ML-r2SCAN gives the neutral copper vacancy in tetragonal Cu2MoPo4 in I-42m, no. 121 a change of the net moment by a vacancy of -0.001 μB.
ML-r2SCAN predicts that the neutral sulfur vacancy in orthorhombic LiSr4SbS4 in Pban, no. 50 has a change of the net moment by a vacancy of 0.004 μB.